| Formula | Space group | Case | Method | Result |
|---|---|---|---|---|
| MgSn2GeSeS3 | P1 | - | ML-r2SCANh | low-frequency dielectric constant 32.2 |
| Lu2S3 | R-3m | (11-20) surface, from the bulk band edges | ML-r2SCAN | ionization potential (IP) 5.76 eV |
| rhombohedral Dy3Zr2Ga2Sb4Au5 | R3 | - | ML-HSE06 | electronic dielectric constant 19.9 |
| orthorhombic ordered CsCl0.2Br0.8 | Immm | - | ML-r2SCAN+rVV10 | hole mass 3.22 m0 |